Q: What does ML-DFT (r2SCAN) give for a neutral In vacancy in YHf2In2 in Immm (In-rich)?
A: The defect formation energy is 2.51 eV.

Task: estimate the ML-DFT (r2SCAN) result for the Va(C)^0 defect in V3GeC2 in #194 (C-rich).
Answer: defect formation energy 0.70 eV

Task: estimate the ML-DFT (r2SCAN) result for the Va(Sc)^0 defect in CaScSi4N7 in #186 (Sc-rich).
Answer: defect formation energy 12.21 eV

Q: What does ML-DFT (r2SCAN) give for the Va(Sr)^0 defect in SrNa2P4O12 in #125 (Sr-rich)?
A: The defect formation energy is 12.65 eV.

Task: estimate the ML-DFT (r2SCAN) result for a neutral Cs vacancy in Cs2OF2 in C2/m (Cs-rich).
Answer: defect formation energy 3.79 eV

Task: estimate the ML-DFT (r2SCAN) result for the Va(Cu)^0 defect in CoCuSi in #43 (Cu-rich).
Answer: defect formation energy 0.55 eV

Q: What does ML-hybrid DFT (HSE06) give for the Va(O)^0 defect in SrCd(SO4)2 in #147 (O-rich)?
A: The defect formation energy is 2.63 eV.

Task: estimate the ML-r2SCAN+rVV10 result for the Va(La)^0 defect in La4GeSe3 in #139 (La-rich).
Answer: defect formation energy 3.20 eV